Output of a DFT surrogate for materials that may not exist (not simulated directly).

We ran ML-r2SCAN+rVV10 on CsK3Hf4Ag4S12 [C2/c] and found that its heat of formation is -1.38 eV per atom.

When LiTlTeSe2S [P-3] is calculated with ML-r2SCAN+rVV10, the heat of formation is -0.45 eV per atom.